# A fitted model's guesses

In4Sn5Bi in P4/mmm; ML-r2SCAN; estimated band-gap energy 0.00 eV
amorphous Ag0.43Al0.32Te0.25; ML-r²SCAN with HSE06's shift (remark: a learned potential made the glass; this method failed a lab check); estimated optical gap E_opt from Tauc extrapolation 1.49 eV
amorphous Sb0.46S0.37Ge0.17; ML-r²SCAN+rVV10 (remark: a learned potential made the glass); energy of formation ΔE_f -0.07 eV/atom
triclinic Ba2 N3 V1 in No. 2; ML-HSE06; electronic dielectric constant 5.87
orthorhombic Ga1 O2 Rb1 in No. 61; ML-r2SCAN (remark: without LO-TO splitting); maximum zone-center phonon frequency (no LO-TO splitting) 795 cm⁻¹
orthorhombic Be3 P4 Sb2 in No. 17; ML-r²SCAN+rVV10; estimated band-gap energy 0.34 eV
orthorhombic Ge2 N2 O1 in No. 36, substitutional C impurity at the O site (C_O); ML-r²SCAN with HSE06 band edges (remark: further charges may be stable); acceptor ionization energy (0/-1) 3.49 eV
Hf3TiO8 in P-1, (21-1) surface; ML-r2SCAN; ionisation energy 7.01 eV
Au(100) (Fm-3m)/InGaSb2(001) (P-4m2) [zincblende (100)] interface; ML-r²SCAN+rVV10 (remark: this method failed a lab check); ideal work of separation (W_sep) 1.53 J/m2
tetragonal Ca4 Sn1 Te5 in No. 139; ML-r²SCAN+rVV10; modulus of rigidity (G) 26.5 GPa
BaSn0.5Ge0.5O3/SrTiO3 interface on a (001) BaSn0.5Ge0.5O3 substrate; an ML model of a dielectric-dependent hybrid + spin-orbit coupling (remark: this method failed a lab check); conduction-band edge of SrTiO3 above that of BaSn0.5Ge0.5O3 1.71 eV
trigonal Al3 Be4 N12 P2 Rh3 in No. 157; ML-r2SCAN; estimated band-gap energy 1.03 eV
I4/mmm In(001) on Pnna GeAsSe(001); ML-r²SCAN+rVV10 (remark: this method failed a lab check); ideal work of separation (W_sep) 0.36 J/m2
Y3Ge4(001) (Cmcm) contact to MoS2(0001) (P63/mmc); ML-r²SCAN+rVV10 with HSE06 band edges (remark: this method failed a lab check); Schottky barrier Φ_n 0.41 eV
tetragonal In3 N7 Pt1 Sc6 Te3 in No. 123, (110) surface; an ML model of the study of adsorption in HSE06 (starting from r²SCAN's structures); HSE06 ΔE_ads(H) -0.99 eV
triclinic Gd1 La2 Mo6 Na3 O24 in No. 2; ML-HSE06; estimated band-gap energy 4.98 eV
Fe(110)–CeO2(111) interface; ML-r²SCAN+rVV10 (remark: this method failed a lab check); separation work 2.23 J/m2
VB2 on c-BN(001); ML-r²SCAN with HSE06 band edges (remark: this method failed a lab check); Schottky barrier Φ_n 2.84 eV
tetragonal As4 Ir3 La2 Ru1 in No. 115; ML-r2SCAN; estimated band-gap energy 0.00 eV
largely disordered Ti3La on top of a-HfO2; ML-r2SCAN (remark: a learned potential made the glass); unrelaxed work of separation 3.96 J/m2
GaAl4Sb5 in Imm2, #44, Ga-site Tm, in the growth that favours it most; ML-r²SCAN+rVV10 with HSE06 band edges (remark: further charges may be stable); formation energy with the Fermi level at midgap 1.98 eV
orthorhombic Be3 Bi10 O18 in No. 56, at 300 K; ML-r2SCAN; lattice thermal conductivity κ_pure of isotopically pure material 1.07 W/m-K
Cs3GaAs2 in C2/c; ML-r²SCAN and r²SCAN+rVV10; low-frequency dielectric constant 11.2
Hf(0001) (P63/mmc)/GaBO3(10-11) (R-3c) interface; ML-r²SCAN+rVV10 (remark: this method failed a lab check); ideal work of separation (W_sep) 2.87 J/m2
amorphous Ga0.28Se0.28Te0.26Sb0.18; ML-r²SCAN with HSE06's shift (remark: a learned potential made the glass; this method failed a lab check); estimated optical gap E_opt from Tauc extrapolation 1.04 eV
rhombohedral Ga1 S1 Sb1 Zn1 in No. 160; ML-r²SCAN+rVV10 (remark: without LO-TO splitting); maximum zone-center phonon frequency (no LO-TO splitting) 311 cm⁻¹
AlAs0.125P0.3125Sb0.5625/InAlP (In fraction 0.75) interface on a (001) InP substrate; ML-HSE06 + spin-orbit coupling (remark: this method failed a lab check); valence-band edge of AlAs0.125P0.3125Sb0.5625 above that of In0.75Al0.25P 0.48 eV
largely disordered CaOs on top of a-ZrO2; ML-r2SCAN (remark: a learned potential made the glass; this method failed a lab check); WF_eff 3.51 eV
amorphous Pb0.35La0.3Zr0.27Hf0.08Ox; ML-r²SCAN+rVV10 (remark: a learned potential made the glass); Young's modulus 65 GPa
Li2SeO3 in C2/c, (001) surface, from the bulk band edges; ML-r²SCAN+rVV10; ionisation energy 6.07 eV
1L Bi2Te3/Td-WTe2 interface; ML-r²SCAN+rVV10 with HSE06 band edges (remark: this method failed a lab check); Schottky barrier Φ_n -0.25 eV
ZnSeTe (Te fraction 0.4375)/In0.625Ga0.375As0.8125Sb0.1875 interface on a (001) InP substrate; ML-HSE06 + spin-orbit coupling (remark: this method failed a lab check); conduction-band edge of In0.625Ga0.375As0.8125Sb0.1875 above that of ZnSe0.5625Te0.4375 -0.91 eV